Surrogate-model predictions

compound  space group  system  method  result
HfO2  Pca21  Be on Hf's site next to Ni on Hf's site  ML-estimated HSE06  binding energy (positive if they attract) (Be_Hf(-2) + Ni_Hf(0) → Be_Hf–Ni_Hf(-2)) 0.76 eV
diamond cubic Si  Fd-3m  extra Fe atom between lattice sites paired with one Bi atom in place of a host Si atom at nearest-neighbour distance  surrogate HSE06  binding energy (Fermi level at the valence band's top) -0.37 eV
4H-SiC  -  Se_C-O_i complex  estimated HSE06  association energy for Se_C(+2) + O_i(-2) → Se_C–O_i(0) 2.11 eV
rhombohedral LaAlO3  -  Y substituting for La beside a Hf atom occupying a La site  surrogate HSE06  binding energy evaluated at the conduction band's bottom 0.07 eV
zinc-blende CdTe  F-43m  Ag_Cd-N_Te complex  surrogate HSE06  binding energy with the Fermi level at the valence band's top 0.07 eV
In0.5Ga0.5As, with In and Ga in alternate (001) planes (the real alloy is mostly random)  -  1NN complex of Ge substituting for Ga with the Si_In substitutional defect  estimated HSE06  binding energy (positive if they attract) (Ge_Ga(+1) + Si_In(+1) → Ge_Ga–Si_In(+2)) -0.3 eV
rutile GeO2  -  B occupying one Ge site and one Hf atom in place of a host Ge atom on neighbouring sites  estimated HSE06  binding energy (positive if they attract) (B_Ge(0) + Hf_Ge(0) → B_Ge–Hf_Ge(0)) 0.42 eV
fluorite CeO2  -  As-on-O substitution in the first coordination shell of substitutional Mg on the Ce site  surrogate HSE06  Fermi-level-dependent binding energy at mid-gap 2.98 eV
alpha-quartz SiO2  P3221  Sr-on-Si substitution directly beside Zr on the Si sublattice  surrogate HSE06  binding energy (positive if they attract) (Sr_Si(-2) + Zr_Si(0) → Sr_Si–Zr_Si(-2)) 0.1 eV
monoclinic ZrO2  -  Ti on Zr's site next to interstitial Cu  surrogate HSE06  reaction energy gain for Ti_Zr(0) + Cu_i(+3) → Ti_Zr–Cu_i(+3) 0.53 eV
wurtzite GaN  P63mc  Sb_Ga-Sb_Ga pair  estimated HSE06  fixed-charge binding energy for Sb_Ga(+2) + Sb_Ga(+2) + 2 e⁻ → Sb_Ga–Sb_Ga(+2) -0.75 eV
hafnon, HfSiO4  -  1NN complex of K occupying one Hf site with the C_Si substitutional defect  ML-predicted HSE06  stabilization energy of the pair in C_Si(0) + K_Hf(-2) → C_Si–K_Hf(-2) 1.43 eV
zinc-blende SiGe  -  nearest-neighbour configuration of the As-on-Si substitution and N at a site normally held by Si, an ordered alloy  estimated HSE06  neutral-state association energy 0.9 eV
CaF2  Fm-3m  Te replacing a F atom beside Re in place of one Ca atom  ML-estimated HSE06  binding energy (positive if they attract) (Re_Ca(-1) + Te_F(-1) → Re_Ca–Te_F(-2)) 1.01 eV
InGaZnO4  P2/m  B_Zn-O_i pair, an ordered alloy  ML-estimated HSE06  association energy for B_Zn(+1) + O_i(+1) → B_Zn–O_i(+2) 0.21 eV
corundum (Al2O3)  -  P_O-N_i complex  ML-predicted HSE06  complex binding energy, P_O(0) + N_i(+1) → P_O–N_i(+1) 2.46 eV
β-Ga2O3  C2/m  single N interstitial paired with one F atom in an interstitial position at nearest-neighbour distance  estimated HSE06  charge-neutral pair binding energy 2.04 eV
rutile SnO2  -  substitutional C on the O sublattice next to Ga substituting for Sn  estimated HSE06  complex binding energy with E_F at mid-gap 3.2 eV
bulk 2H-MoS2  -  sulfur in place of one molybdenum atom paired with an oxygen atom at an interstitial site  ML-HSE06  binding energy of the pair in charge state 0 0.48 eV
wurtzite ZnO  -  P on Zn's site next to interstitial Li  estimated HSE06  complex binding energy for total charge +4 -1.26 eV
β-Si3N4  -  1NN complex of C substituting for N with the Se_N substitutional defect  estimated HSE06  binding energy (positive if they attract) (C_N(-1) + Se_N(-1) → C_N–Se_N(-2)) -0.24 eV
cubic diamond (C)  -  complex of a single Be atom replacing C and one Ga atom in place of a host C atom at nearest-neighbour separation  ML-predicted HSE06  pair binding energy at total charge -2 0.01 eV
cubic BN  -  interstitial Na beside F in place of one N atom  ML-HSE06  binding energy (positive if they attract) (Fermi level at mid-gap) -0.67 eV
anatase TiO2  -  La_Ti substitution next to Nb at a Ti site  ML-estimated HSE06  binding energy (positive if they attract) (between neutral defects) 2.67 eV
bulk 2H-WS2  -  S monovacancy and Ti on the W sublattice side by side  ML-estimated HSE06  complex binding energy, Ti_W(-1) + v_S(0) → Ti_W–v_S(-1) 0.34 eV
wurtzite BeO  -  Lu_Be-Cl_i pair  ML-predicted HSE06  binding energy (positive if they attract) (between neutral defects) 4.44 eV
zinc-blende AlAs  -  nearest-neighbor pair of selenium in place of one arsenic atom and an oxygen atom occupying an arsenic site  surrogate HSE06  charge-neutral pair binding energy 1.52 eV
cuprite Cu2O  -  complex of an interstitial Fe atom and substitutional Ba on the Cu site at nearest-neighbour separation  estimated HSE06  binding energy (attraction positive) for Ba_Cu(+1) + Fe_i(0) → Ba_Cu–Fe_i(+1) 0 eV
Hf0.5Zr0.5O2 in hafnia's polar orthorhombic form, with Hf and Zr in alternate (001) planes  -  one P atom in place of a host Hf atom and one Mg atom in place of a host Hf atom on neighbouring sites  surrogate HSE06  binding energy in the neutral charge state 4.16 eV
2H-AlN  -  1NN complex of a single N vacancy with the In-on-Al substitution  ML-HSE06  binding energy associated with In_Al(0) + v_N(0) → In_Al–v_N(0) 1.17 eV
zinc-blende GaAs  -  B_Ga-Cr_i pair  ML-HSE06  charge-conserving binding energy for B_Ga(0) + Cr_i(0) → B_Ga–Cr_i(0) 0.22 eV
ZB InP  -  Be_i-C_i pair  ML-predicted HSE06  equilibrium binding energy at mid-gap 1.25 eV